| Formula | Space group | System | Method | Swap energy ΔE$_{swap}$ for two nearby atoms [eV] |
|---|---|---|---|---|
| orthorhombic NbNi$_{12}$Sb$_3$ | Cccm | Ni–Sb exchange defect, charge: 0 | ML-r²SCAN | 1.47 |
| hexagonal AlZn$_{12}$CuAg$_2$ | P-6m2 | Ag–Zn exchange defect, charge: 0 | ML-r²SCAN | -0.24 |
| tetragonal MgPd$_{14}$Bi | P4/mmm | Bi–Pd exchange defect, charge: 0 | ML-r²SCAN | 0.83 |
| Sr3Rh4Ir13 | Pm-3n | Ir and Sr on each other's sites, charge: 0 | ML-r²SCAN | 3.72 |
| orthorhombic Ta$_2$Pd$_3$S$_8$ | Pbam | Pd–Ta exchange defect, charge: 0 | ML-r²SCAN | 2.58 |
| triclinic SrGa | P-1 | Ga–Sr exchange defect, charge: 0 | ML-r²SCAN | 2.89 |
| hexagonal CaGaBi$_2$ | P6/mmm | Bi–Ga exchange defect, charge: 0 | ML-r2SCAN+rVV10 | 0.66 |
| rhombohedral MgHf$_2$Ta$_2$N$_5$ | R-3m | Mg–Ta exchange defect, charge: 0 | ML-r²SCAN | 0.17 |
| La3Ti7TlCu14 | I4/mmm | Cu and Ti on each other's sites, charge: 0 | ML-r²SCAN | 0.65 |
| hexagonal TeNiSb | P6$_3$/mmc | Sb–Ni exchange defect, charge: 0 | ML-r²SCAN | 2.75 |
| tetragonal Pb$_{11}$In$_6$O$_3$ | I4/mcm | Pb–In exchange defect, charge: 0 | ML-r²SCAN | 0.05 |
| tetragonal LiCu$_2$SbS$_4$ | I-4 | Cu–Li exchange defect, charge: 0 | ML-r²SCAN | 0.15 |
| MnSi4(PO4)6 | R-3 | Mn and Si on each other's sites, charge: 0 | ML-r²SCAN | 2.50 |
| cubic Cu$_2$SiO$_4$ | Fd-3m | Cu–Si exchange defect, charge: 0 | ML-r2SCAN+U | 3.18 |
| triclinic Sc$_2$MnO$_5$ | P1 | Sc–Mn exchange defect, charge: 0 | ML-r2SCAN+U | 1.13 |
| ZrSiTe | P4/nmm | Si and Te on each other's sites, charge: 0 | ML-r2SCAN+rVV10 | 2.80 |
| Cu7Co | Fm-3m | Co and Cu on each other's sites, charge: 0 | ML-r²SCAN | -0.14 |
| triclinic NaAc(SO$_4$)$_2$ | P-1 | Ac–Na exchange defect, charge: 0 | ML-r²SCAN | 1.10 |
| CoRhBi | P63/mmc | Rh and Co on each other's sites, charge: 0 | ML-r²SCAN | 0.24 |
| tetragonal Cr$_2$TeS$_4$ | I4/m | Cr–Te exchange defect, charge: 0 | ML-r2SCAN+rVV10 | 2.41 |
| cubic Ba$_6$NbO$_8$ | Fm-3m | Ba–Nb exchange defect, charge: 0 | ML-r²SCAN | 3.09 |
| cubic MoNiSn | F-43m | Sn–Mo exchange defect, charge: 0 | ML-r²SCAN | 1.92 |
| monoclinic HfZn$_5$N$_5$ | C2/m | Hf–Zn exchange defect, charge: 0 | ML-r²SCAN | 0.87 |
| trigonal BiSiS$_3$ | P-31m | Bi–S exchange defect, charge: 0 | ML-r2SCAN+rVV10 | 2.75 |